Ag1 B2 O2 W1 (#146) | ML-r²SCAN | G 61 GPa